These calculated values have been blurred a little, so none is exact

Q: What does approximate HSE06 give for Pt on Si's site next to a vacancy of Si in silicon?
A: The neutral complex dissociation energy is 3.01 eV.

Q: What does approximate HSE06 give for substitutional N on the O site paired with substitutional N on the O site at nearest-neighbour distance in α-quartz SiO2?
A: The stabilization energy of the pair in N_O(-1) + N_O(-1) → N_O–N_O(-2) is -1.11 eV.